GdAsO4 in I41/a | ML-r2SCAN | predicted E_g: 4.80 eV
Mn2Sn6P in Pmm2 | ML-r2SCAN | predicted E_g: 0.00 eV
NiZn(TeO₃)₂ in #15 | ML-r2SCAN+rVV10 | predicted E_g: 2.44 eV
Ni₂In₅ in #139 | ML-r2SCAN | predicted E_g: 0.00 eV
TiRu₂AlC₂ in #194 | ML-r2SCAN | predicted E_g: 0.00 eV
LiBiSnS₄ in #126 | ML-r2SCAN+rVV10 | predicted E_g: 1.39 eV
LiNiCuGe in #216 | ML-PBEsol | predicted E_g: 0.00 eV
Ge₈TeSe₃S₄ in #121 | ML-r2SCAN | predicted E_g: 0.71 eV
BaNi₂Si₂ in #65 | ML-r2SCAN | predicted E_g: 0.00 eV
Nb₂PSe₂ in #194 | ML-r2SCAN | predicted E_g: 0.00 eV
NdMn₂SnSi in #107 | ML-r2SCAN (remark: 4f levels left out) | predicted E_g: 0.00 eV
Ti₃CrZn₂ in #65 | ML-r2SCAN+rVV10 | predicted E_g: 0.00 eV